These calculated values have been blurred a little, so none is exact

Calculations on the complex formed by a C self-interstitial and a F interstitial in 4H-SiC with approximate hybrid DFT (HSE06) yield a binding energy (C_i′ + F_i′ -> (C_i-F_i)′′, positive means attraction) of 0.57 eV. With approximate hybrid DFT (HSE06), we obtain for the complex formed by Ca replacing Hf and Zr replacing Hf in baddeleyite-type HfO2 (remark: the host may rearrange around Ca_Hf–Zr_Hf(0); the host may rearrange around Ca_Hf(0)) a binding energy (Ca_Hf^{×} + Zr_Hf^{×} -> (Ca_Hf-Zr_Hf)^{×}, positive means attraction) of -0.16 eV.